Machine-learning estimates, not calculations

P21/c Pd7Se2(10-1) on Pmc21 AlGaN2(100) [wurtzite (11-20)] by surrogate r2SCAN+rVV10 (remark: this method failed a lab check: work of separation) → ideal work of separation 1.99 J/m2
MgTe (112̄0) deposited on Sr₂TiO₄ (001) by surrogate r2SCAN+rVV10 → ideal work of separation 0.73 J/m2
SrF₂ (111) deposited on Ag₂BaSnS₄ (010) by surrogate r2SCAN+rVV10 → ideal work of separation 0.31 J/m2
Al(111) on SrVO3(110) (cubic perovskite structure) by surrogate r2SCAN+rVV10 (remark: this method has passed no lab check, and failed one on pairs that react) → ideal work of separation 1.27 J/m2
Pm-3n V3Sn(110) on Pm-3m NbRh3(111) by surrogate r2SCAN+rVV10 → ideal work of separation 5.08 J/m2
CuS₂ (100) deposited on TiGa₃ (001) by surrogate r2SCAN+rVV10 → ideal work of separation 2.5 J/m2
AlN (101̄0) deposited on Ca₂Sn (001) by surrogate r2SCAN+rVV10 → ideal work of separation 1.33 J/m2
ScPt₃ (111) deposited on hexagonal MoTe₂ (0001) by surrogate r2SCAN+rVV10 (remark: this method failed a lab check: work of separation) → ideal work of separation 1.24 J/m2
Rb₂PtCl₆ (110) deposited on BaGeF₆ (011̄2) by surrogate r2SCAN+rVV10 → ideal work of separation 0.29 J/m2
TaP (001) deposited on Er (101̄1) by surrogate r2SCAN+rVV10 → ideal work of separation 3.91 J/m2
I41/amd TbPO4(100) on Imma Ca3GeO(121) by surrogate r2SCAN+rVV10 → ideal work of separation 1.17 J/m2
SrPd₂ (110) deposited on CaTiO₃ (001) by surrogate r2SCAN+rVV10 (remark: this method failed a lab check: work of separation) → ideal work of separation 1.34 J/m2
Pm-3m TmIn3(110) on Fm-3m HgPo(110) by surrogate r2SCAN+rVV10 → ideal work of separation 1.82 J/m2
MgI₂ (0001) deposited on Sr₂NI (0001) by surrogate r2SCAN+rVV10 → ideal work of separation 0.14 J/m2
Pca21 ZrO2(100) on C2/m ZnV2O6(001) by surrogate r2SCAN+rVV10 → ideal work of separation 1.36 J/m2
CuPd (110) on YF₃ (010) by surrogate r2SCAN+rVV10 (remark: this method failed a lab check: a work of adhesion's change between two substrates) → ideal work of separation 0.46 J/m2
Ir (111) deposited on LuN (100) by surrogate r2SCAN+rVV10 (remark: this method failed a lab check: work of separation) → ideal work of separation 2.4 J/m2
HoTl (111) deposited on Si (100) by surrogate r2SCAN+rVV10 (remark: this method failed a lab check: work of separation) → ideal work of separation 2.6 J/m2
CoGe₂ (110) deposited on CaUO₄ (011̄2) by surrogate r2SCAN+rVV10 (remark: this method failed a lab check: work of separation) → ideal work of separation 1.09 J/m2
Pa-3 PdAs2(110) on R-3 Ba2BiSbO6(11-20) by surrogate r2SCAN+rVV10 (remark: this method failed a lab check: work of separation) → ideal work of separation 1.04 J/m2
Co₂FeSi (111) deposited on GaP (111)B by surrogate r2SCAN+rVV10 (remark: this method failed a lab check: work of separation) → ideal work of separation 3.9 J/m2
ThIr₅ (0001) deposited on Si (100) by surrogate r2SCAN+rVV10 (remark: this method failed a lab check: work of separation) → ideal work of separation 5.18 J/m2
R-3m Pt3Te4(0001) on C2/c LaNbO4(22-1) by surrogate r2SCAN+rVV10 (remark: this method failed a lab check: work of separation) → ideal work of separation 0.47 J/m2
Ti₄O₅ (100) deposited on α-W (110) by surrogate r2SCAN+rVV10 → ideal work of separation 3.53 J/m2
YI₃ (0001) deposited on tetragonal ZrO₂ (101) by surrogate r2SCAN+rVV10 → ideal work of separation 0.33 J/m2
YRh₂ (111) deposited on HfPdSn (100) by surrogate r2SCAN+rVV10 (remark: this method failed a lab check: work of separation) → ideal work of separation 3.24 J/m2
HoRh (110) deposited on CdGeAs₂ (110) by surrogate r2SCAN+rVV10 (remark: this method failed a lab check: work of separation) → ideal work of separation 2.15 J/m2
Ba (110) on MoO₂ (100) by surrogate r2SCAN+rVV10 (remark: this method has passed no lab check, and failed one on pairs that react) → ideal work of separation 1.9 J/m2
Cr (110) deposited on CaZn₂P₂ (101̄1) by surrogate r2SCAN+rVV10 (remark: this method failed a lab check: work of separation) → ideal work of separation 2.19 J/m2
Sr₂GeSe₄ (100) deposited on CuGaS₂ (110) by surrogate r2SCAN+rVV10 → ideal work of separation 0.71 J/m2
R-3m Bi2GeTe4(0001) on Fd-3m C(111) by surrogate r2SCAN+rVV10 → ideal work of separation 0.97 J/m2
PbS (111) deposited on TlBiS₂ (101̄1) by surrogate r2SCAN+rVV10 → ideal work of separation 0.46 J/m2